| Crystal | Space group | Functional | Below-bandgap Fresnel reflectance |
|---|---|---|---|
| CdGe2MgP4 | I-4, #82 | ML-hybrid DFT (HSE06) | 0.249 |
| Ca2LuWO6 | C2/m | ML-hybrid DFT (HSE06) | 0.121 |
| Li6O7V2 | P-1, #2 | ML-hybrid DFT (HSE06) | 0.104 |
| Sr10La6Mg3Bi3As3P8 | Cm | ML-r2SCAN and r2SCAN+rVV10 | 0.260 |
| Cu2S4SiZn | I-42d, #122 | ML-DFT (r2SCAN) | 0.198 |
| BiO5Ti2 | Pbam, #55 | ML-hybrid DFT (HSE06) | 0.193 |
| Ge2NiO36Sr18Ti6 | Fmmm, #69 | ML-hybrid DFT (HSE06) | 0.124 |
| GaYO3 | R32 | ML-DFT (r2SCAN) | 0.110 |
| O5Rb4Te | P-1, #2 | ML-DFT (r2SCAN) | 0.0661 |
| C8H14Cl2N10 | Pm | ML-r2SCAN and r2SCAN+rVV10 | 0.0641 |
| Ge2O7V2 | P1, #1 | ML-r2SCAN and HSE06 | 0.102 |
| Bi5Lu3O12 | I-43m, #217 | ML-hybrid DFT (HSE06) | 0.135 |
| MnCoF5 | C2/c | ML-r2SCAN+U and HSE06 | 0.0583 |
| F3O2Pd2 | I-4, #82 | ML-r2SCAN+U and HSE06 | 0.243 |
| CaMoO4 | Cmcm, #63 | ML-DFT (r2SCAN) | 0.076 |
| Ni6TiO8 | Fm-3m | ML-r2SCAN+U and HSE06 | 0.137 |
| AgLuTe2 | P-42_1m, #113 | ML-r2SCAN and r2SCAN+rVV10 | 0.272 |
| F3OZn2 | Amm2, #38 | ML-hybrid DFT (HSE06) | 0.0485 |
| AlHfO6Sb | P4_2nm, #102 | ML-hybrid DFT (HSE06) | 0.103 |
| Ba2Cl3Li6O6V | C2/m, #12 | ML-hybrid DFT (HSE06) | 0.069 |
| PY | F-43m, #216 | ML-hybrid DFT (HSE06) | 0.182 |
| Ag3LaO8P2 | C2/m, #12 | ML-hybrid DFT (HSE06) | 0.087 |
| YBr3 | C2/m | ML-r2SCAN+U+rVV10 and HSE06 | 0.081 |
| CsDyS2 | R-3m, #166 | ML-r2SCAN and r2SCAN+rVV10 | 0.135 |